Surrogate-model predictions

Calculations on YSi (010) grown on hexagonal GaN (0001)A with ML-predicted r2SCAN+rVV10 (remark: this method failed a lab check: work of separation) yield a work of separation per unit area of 3.14 J/m2.